ML estimates for possibly hypothetical materials.

Compound; Space group; Theory; Modulus of elasticity in shear [GPa]
Li3H5P4O14; C2/c; ML-r2SCAN; 21.3
Hf2Pt2Ag; P4/mbm, no. 127; ML-r2SCAN; 57
Cs2NaCrF6; R-3m, no. 166; ML-r²SCAN+U; 20.4
LaPdGa2; P-1, no. 2; ML-r2SCAN; 31.9